Machine-learning estimates, not calculations

Formula	Functional	Remark	Result
cubic PbS(100)/cubic SrZrO3(100) interface	ML-estimated r2SCAN+rVV10	-	work per unit area to separate the interface into two free surfaces 1.33 J/m^2
hexagonal Dy(10-11)/rhombohedral RbDyO2(10-11) interface	ML-estimated r2SCAN+rVV10	this method failed a lab check: work of separation	work per unit area to separate the interface into two free surfaces 1.28 J/m^2
hexagonal Ta4AlC3(0001)/TiAl3-type NbGa3(101) interface	ML-estimated r2SCAN+rVV10	-	work per unit area to separate the interface into two free surfaces 3.97 J/m^2
hexagonal Tc(10-11)/monoclinic Nb2Se3(10-1) interface	ML-estimated r2SCAN+rVV10	-	work per unit area to separate the interface into two free surfaces 2.31 J/m^2
Fd-3m LaRu2(100) on Pm-3m TbZn(100)	ML-estimated r2SCAN+rVV10	-	work per unit area to separate the interface into two free surfaces 3.56 J/m^2
tetragonal Hf3Si2(111)/cubic SrTiO3(100) interface	ML-estimated r2SCAN+rVV10	this method failed a lab check: work of separation	work per unit area to separate the interface into two free surfaces 2.28 J/m^2
Ag(111) on Mo-ended MoB2(0001) (rhombohedral MoB2 structure)	ML-estimated r2SCAN+rVV10	this method has passed no lab check, and failed one on pairs that react	reversible work per unit area to separate the interface into two free surfaces 3.04 J/m^2
rutile-type IrO2(100)/monoclinic VS4(11-1) interface	ML-estimated r2SCAN+rVV10	this method failed a lab check: work of separation	work per unit area to separate the interface into two free surfaces 0.82 J/m^2
cubic BeSe(100)/orthorhombic Na3AgO2(001) interface	ML-estimated r2SCAN+rVV10	-	work per unit area to separate the interface into two free surfaces 1.39 J/m^2
hexagonal PdTe(10-11)/orthorhombic V2MoO8(010) interface	ML-estimated r2SCAN+rVV10	this method failed a lab check: work of separation	work per unit area to separate the interface into two free surfaces 0.66 J/m^2
sulvanite-type Cu3VSe4(110)/orthorhombic perovskite YScO3(100) interface	ML-estimated r2SCAN+rVV10	-	work per unit area to separate the interface into two free surfaces 1.07 J/m^2
tetragonal CrO2(101)/SiC(110) [F-43m] interface	ML-estimated r2SCAN+rVV10	this method failed a lab check: work of separation	work per unit area to separate the interface into two free surfaces 3.87 J/m^2
tetragonal BaSe3(100)/rhombohedral BaTiF6(10-10) interface	ML-estimated r2SCAN+rVV10	-	work per unit area to separate the interface into two free surfaces 0.37 J/m^2
hexagonal Hf(10-11)/cubic Co2MnSi(110) interface	ML-estimated r2SCAN+rVV10	-	work per unit area to separate the interface into two free surfaces 4.27 J/m^2
cubic NiAl(110)/monoclinic TaON(100) interface	ML-estimated r2SCAN+rVV10	this method failed a lab check: work of separation	work per unit area to separate the interface into two free surfaces 1.35 J/m^2
Pd(001) on top of β-YF3-structured YF3(001)	ML-estimated r2SCAN+rVV10	this method failed a lab check: a work of adhesion's change between two substrates	reversible work per unit area to separate the interface into two free surfaces 0.76 J/m^2